Estimates, from a fitted model

# ML-estimated thermal conductivity [W/(m K)]; ML-estimated point of fusion [K]
Er2Yb2Ho2Si6O21: 4.01 2174
Rb0.74Na0.26MgF3: 2.58 1209
Zn2SnSiAs4: 4.20 1169
Al0.77In1.23Si2O7: 5.9 1945
BaIn2Se2O2: 1.55 1405
Cd2Si: 7.4 854
Ag6As2PdSe8: 0.288 812
LiY0.39Lu0.61F4: 4.10 1138
KNdSiS4: 1.17 1329
Sr21Mn4Bi18: 1.10 1421
Ag12As4S13 (I-43m, #217): 0.325 758
MnNb2FeTe7: 1.58 1169
Zn3Ni3Sb4: 40.4 1061
Na6Fe2Mo3F24: 1.62 798
Cu3TaS3.4Se0.6: 2.64 1380
AgP0.93Sn1.07S4: 0.61 873
AgV0.9Sn1.1Te4: 0.70 903
Ca2.958Al2Fe0.042Ge3H0.28O12: 4.70 1807
Mg0.1Zn0.9Se: 5.3 1609
Li2NiS8Si3: 2.02 1115
CdCl2O8 (P21/c): 1.54 505
Tl3AlGe2Se8: 0.484 827
RbDy9I4O12: 2.13 2010
Ba5Al2As6: 0.98 1563
GdGeO3: 5.3 1934
HfIrSb (F-43m, #216): 7.6 2258
NaI0.9F0.1: 1.10 894
BrRu3Se4 (P-1, #2): 3.54 1293
Ga3P4H12N2O16: 1.48 759
Tl3Pb10Br3O13: 0.89 948
Ba5CdSe18In6B2: 0.59 1202
Pt3Se20Ta6Te: 3.44 1447